A fitted model's guesses for real and hypothetical materials (not simulated directly)

ML-r²SCAN+rVV10 shifted to the HSE06 gap run on YScBr6 (C2) finished: onset of direct absorption at 10 per μm = 4.64 eV
ML-r²SCAN shifted to the HSE06 gap run on KNaCa2CdF8 (Pnna) finished: onset of direct absorption at 10 per μm = 8.38 eV
ML-r²SCAN shifted to the HSE06 gap run on CaZnNb2O7 (P21/c) finished: onset of direct absorption at 10 per μm = 4.93 eV
ML-r²SCAN+rVV10 shifted to the HSE06 gap run on Ge2SeS10 (P21212) finished: onset of direct absorption at 10 per μm = 3.38 eV
ML-r²SCAN+U shifted to the HSE06 gap run on PtMnTeO6 (P-31c) finished: onset of direct absorption at 10 per μm = 3.52 eV
ML-r²SCAN+rVV10 shifted to the HSE06 gap run on RbCs2Ag3P2 (R-3m) finished: onset of direct absorption at 10 per μm = 2.51 eV
ML-r²SCAN+rVV10 shifted to the HSE06 gap run on Cs2(OH)I (P21/m) finished: onset of direct absorption at 10 per μm = 5.69 eV
ML-r²SCAN+rVV10 shifted to the HSE06 gap run on Ra2AsBr (I-42d) finished: onset of direct absorption at 10 per μm = 2.35 eV
ML-r²SCAN+rVV10 shifted to the HSE06 gap run on Ge10H16Cu4N2O10 (P-1) finished: onset of direct absorption at 10 per μm = 3.79 eV
ML-r²SCAN shifted to the HSE06 gap run on Li4GaAsO4F4 (P-1) finished: onset of direct absorption at 10 per μm = 7.19 eV
ML-r²SCAN shifted to the HSE06 gap run on KHg3F7 (P-3) finished: onset of direct absorption at 10 per μm = 4.77 eV
ML-r²SCAN+U shifted to the HSE06 gap run on SrMnMoS6 (P312) finished: onset of direct absorption at 10 per μm = 1.47 eV
ML-r²SCAN+rVV10 shifted to the HSE06 gap run on C24H30Cd2As2O10 (P-1) finished: onset of direct absorption at 10 per μm = 5.23 eV
ML-r²SCAN+U shifted to the HSE06 gap run on Sr6PtO8 (Fm-3m) finished: onset of direct absorption at 10 per μm = 4.79 eV
ML-r²SCAN+rVV10 shifted to the HSE06 gap run on K2Y2ScHg2S8 (P-1) finished: onset of direct absorption at 10 per μm = 2.44 eV
ML-r²SCAN+rVV10 shifted to the HSE06 gap run on C15H8Cl5AsO (P-1) finished: onset of direct absorption at 10 per μm = 3.83 eV